Neural-network predictions for real and hypothetical materials (not calculations):

At1 Bi1 O2 Pb1 (space group I4mm, tetragonal) | ML-r2SCAN shifted to the HSE06 gap + SOC | refractive index at 589 nm (along c) 3.1
Hf2 Mg1 Nb3 Sc3 V4 (space group P2/m, monoclinic) | ML-r²SCAN | width of hyperbolic range 0.00 eV
Ge1 Ni3 O5 (space group R$\bar{3}$m, rhombohedral) | ML-r2SCAN+U | net moment 0.00 μB per atom
Fr4Ag2Au2XeBr2Cl12 (space group C2/m) | ML-r2SCAN+rVV10 | hole mass (along c) 0.7 m_e